Predictions of a model fitted to DFT.

We ran ML-r2SCAN meta-GGA on Ca3 O7 Ti2(101) surface (Imm2, orthorhombic) and found that its E_surf is 1.15 J m-2.
We ran an ML model of a learned potential on Se77Ge13Te10 glass and found that its mass density is 4.24 g cm⁻³.
When the interface between MoIr3 and AlAs(001) is calculated with ML-r2SCAN with HSE06 band edges (remark: this method failed a lab check), the Schottky barrier height for electrons is 0.90 eV.
We ran ML-HSE06 hybrid DFT on I6 Te1 Zr2 (R32, rhombohedral) and found that its predicted band-gap energy is 1.98 eV.
When the CoSi2(110)/single-layer WSe2 junction is calculated with ML-r2SCAN+rVV10 with HSE06 band edges (remark: this method failed a lab check), the Schottky barrier height for electrons is 0.86 eV.
When Nb2O5–Bi2O3–Ga2O3 glass (50 mol% Nb2O5, 33 mol% Bi2O3, 17 mol% Ga2O3) is calculated with ML-r2SCAN+rVV10 (remark: a learned potential made the glass), the Young's modulus is 63 GPa.
We ran ML-r2SCAN+rVV10 on amorphous Hf41Zr24Ta24Lu11 oxide (remark: a learned potential made the glass) and found that its mass density is 8.17 g cm⁻³.
When a V_As center in As2 Ba1 O8 Pt2 (P21/c, monoclinic) is calculated with ML-HSE06 hybrid DFT (remark: further charges may be stable), the acceptor ionization energy (-/0) is 1.29 eV.
We ran ML-HSE06 hybrid DFT on ordered Sr0.5Ca0.5S2(110) surface (P-1, triclinic) (from the bulk band edges) and found that its ionisation energy is 5.00 eV.
When La3 S1 Se2 (P-3m1, trigonal) is calculated with ML-r2SCAN+rVV10, the predicted band-gap energy is 0.00 eV.
When In8 Mn10 Ti5 Y12 (I4/mmm, tetragonal) is calculated with ML-r2SCAN meta-GGA, the bulk elastic modulus is 63 GPa.
We ran ML-HSE06+SOC on Al0.875Ga0.125As0.0625Sb0.9375/In0.75Al0.25As on GaSb(110) (remark: this method failed a lab check) and found that its ΔEv (Al0.875Ga0.125As0.0625Sb0.9375 relative to In0.75Al0.25As) is 0.30 eV.
We ran ML-HSE06+SOC on the Zn0.25Cd0.75Se/In0.5Al0.5As0.875Sb0.125 heterojunction on a (001) InP substrate (remark: this method failed a lab check) and found that its ΔEv (Zn0.25Cd0.75Se relative to In0.5Al0.5As0.875Sb0.125) is -0.75 eV.
We ran ML-r2SCAN+rVV10 on cubic LiCl(100) covered by orthorhombic TiSi(001) (remark: this method failed a lab check) and found that its work of separation is 0.47 J m-2.
We ran ML-r2SCAN+rVV10 on B2O3-La2O3 glass (molar ratio 61:39) (remark: a learned potential made the glass) and found that its formation energy E_f is -3.13 eV atom⁻¹.
We ran ML-r2SCAN+rVV10 on the Si-terminated La2SiO5(010) (X1 oxyorthosilicate structure)–Zn(0001) interface (remark: this method failed a lab check) and found that its work of separation is 0.62 J m-2.
We ran ML-r2SCAN meta-GGA on Ga1 O6 Sc1 Ta1 (I4mm, tetragonal) and found that its shear modulus of elasticity is 72 GPa.
We ran ML-r2SCAN+rVV10 on the V-terminated V3Si(001) (A15 structure)–Mg(0001) interface (remark: this method failed a lab check) and found that its work of separation is 2.29 J m-2.
When Cr7 Mn1 Zn16 (P4/mmm, tetragonal) is calculated with ML-r2SCAN meta-GGA, the shear modulus of elasticity is 57 GPa.
We ran ML-r2SCAN meta-GGA on a neutral Cs vacancy in Cs4K2Zn9Au9 (P-62m) (Cs-rich) and found that its E_f is 1.46 eV.
We ran ML-HSE06 on a learned potential's paths on Sr hopping between interstitial positions in Re6 S11 Sr2 (R-3c, rhombohedral) (ion charge: 2, path: the easiest) and found that its diffusion energy barrier is 1.01 eV.
We ran ML-r2SCAN meta-GGA on Ba2 Cu4 Ga9 Pu1 (Cmmm, orthorhombic) and found that its shear modulus of elasticity is 39.7 GPa.
When Ca1 O1 Zn1 (P3m1, trigonal) is calculated with ML-r2SCAN+rVV10, the predicted band-gap energy is 0.00 eV.
When the (110) surface of Cu4S3Cl (Pmn21) is calculated with ML-r2SCAN meta-GGA, the E_vac − EF is 5.96 eV.